Surrogate-model predictions

With estimated r2SCAN+rVV10, we obtain for tetragonal FePd(001) on tetragonal CuInS2(101) (remark: this method failed a lab check: work of separation) a work of separation W_sep of 2.39 J m-2.
With estimated r2SCAN+rVV10, we obtain for Fm-3m Co2FeAl(110) on Pm-3m AuZn(110) a work of separation W_sep of 3.08 J m-2.
Calculations on orthorhombic PtSi(101) on rhombohedral Ge4As2Te7(0001) with estimated r2SCAN+rVV10 (remark: this method failed a lab check: work of separation) yield a work of separation W_sep of 1.05 J m-2.
With estimated r2SCAN+rVV10, we obtain for L12 ScRh3(100) on orthorhombic Au2O3(010) (remark: this method failed a lab check: work of separation) a work of separation W_sep of 4.71 J m-2.
Calculations on Immm Rb2PtS2(001) on I4/mmm BaO2(001) with estimated r2SCAN+rVV10 yield a work of separation W_sep of 0.38 J m-2.
With estimated r2SCAN+rVV10, we obtain for Pnma Nb2C(100) on Fm-3m KCl(100) (remark: this method failed a lab check: work of separation) a work of separation W_sep of 0.59 J m-2.
Calculations on η′-Cu6Sn5(001) on bcc W(110) with estimated r2SCAN+rVV10 yield a work of separation W_sep of 3.44 J m-2.
Calculations on cubic ThN(111) on orthorhombic FeAl3Si2(100) with estimated r2SCAN+rVV10 yield a work of separation W_sep of 2.8 J m-2.
Calculations on AgMg(110)/scheelite-type SrMoO4(001) with estimated r2SCAN+rVV10 (remark: this method failed a lab check: a work of adhesion's change between two substrates) yield a work of separation W_sep of 0.69 J m-2.
Calculations on orthorhombic NiSi(001) on tetragonal Ti2N(110) with estimated r2SCAN+rVV10 yield a work of separation W_sep of 4.14 J m-2.
Calculations on hexagonal WSe2(0001) on cubic Ca3BiN(110) with estimated r2SCAN+rVV10 yield a work of separation W_sep of 0.57 J m-2.
Calculations on cubic Rb2O(100) on SiO2(001) [P41212] with estimated r2SCAN+rVV10 yield a work of separation W_sep of 3.72 J m-2.
Calculations on cubic ErSb(100) on cubic BeS(100) with estimated r2SCAN+rVV10 (remark: this method failed a lab check: work of separation) yield a work of separation W_sep of 0.93 J m-2.
With estimated r2SCAN+rVV10, we obtain for cubic ZrO2(111) on tetragonal CsAgO(110) a work of separation W_sep of 0.43 J m-2.
With estimated r2SCAN+rVV10, we obtain for tetragonal ZnP2(001) on scheelite-type HfGeO4(001) a work of separation W_sep of 0.83 J m-2.
With estimated r2SCAN+rVV10, we obtain for cubic MgAu(111) on oP10-CrB4(101) a work of separation W_sep of 2.1 J m-2.
Calculations on tetragonal Y2Ge2O7(001) on Ruddlesden-Popper Ba2ZrS4(001) with estimated r2SCAN+rVV10 yield a work of separation W_sep of 0.88 J m-2.
Calculations on P6/mmm CoSn(10-10) on R-3m GaGeTe(0001) with estimated r2SCAN+rVV10 (remark: this method failed a lab check: work of separation) yield a work of separation W_sep of 0.75 J m-2.
With estimated r2SCAN+rVV10, we obtain for tetragonal Ni2B(101) on hexagonal NiSb(10-10) a work of separation W_sep of 2.55 J m-2.
With estimated r2SCAN+rVV10, we obtain for cubic La(111) on cubic Rb2S(111) (remark: this method failed a lab check: work of separation) a work of separation W_sep of 0.41 J m-2.
With estimated r2SCAN+rVV10, we obtain for tetragonal CuAlS2(101) on tetragonal ZnGeP2(101) a work of separation W_sep of 1.34 J m-2.
With estimated r2SCAN+rVV10, we obtain for Ir(001)/FeB-type TiSi(110) (remark: this method has passed no lab check, and failed one on pairs that react) a work of separation W_sep of 4.81 J m-2.
Calculations on cubic TbHg(100) on trigonal La2O2Se(0001) with estimated r2SCAN+rVV10 (remark: this method failed a lab check: work of separation) yield a work of separation W_sep of 1.61 J m-2.
Calculations on monoclinic Ni3Sn4(100) on cubic HfC(100) with estimated r2SCAN+rVV10 yield a work of separation W_sep of 2.58 J m-2.
With estimated r2SCAN+rVV10, we obtain for rhombohedral RbDyO2(0001) on spinel ZnRh2O4(111) a work of separation W_sep of 1.31 J m-2.
Calculations on Ta(110)/Ta-terminated aluminium diboride-type TaB2(0001) with estimated r2SCAN+rVV10 (remark: this method has passed no lab check, and failed one on pairs that react) yield a work of separation W_sep of 5.76 J m-2.
Calculations on hexagonal SrPd5(10-10) on γ-Bi2MoO6(110) with estimated r2SCAN+rVV10 (remark: this method failed a lab check: work of separation) yield a work of separation W_sep of 1.58 J m-2.
With estimated r2SCAN+rVV10, we obtain for rhombohedral La2GeI2(0001) on rhombohedral InGaZnO4(11-20) a work of separation W_sep of 0.34 J m-2.
With estimated r2SCAN+rVV10, we obtain for F-43m GaSb(100) on I4/mmm K2MgH4(001) a work of separation W_sep of 0.33 J m-2.
Calculations on rhombohedral LiPb(10-11) on marcasite-type NiSb2(010) with estimated r2SCAN+rVV10 yield a work of separation W_sep of 1.2 J m-2.
With estimated r2SCAN+rVV10, we obtain for hexagonal Mg(0001) on tetragonal Ga2AsP(100) [zincblende (110)] (remark: this method failed a lab check: work of separation) a work of separation W_sep of 1.19 J m-2.
With estimated r2SCAN+rVV10, we obtain for cubic GeTe(110) on cuprite Cu2O(110) a work of separation W_sep of 1.29 J m-2.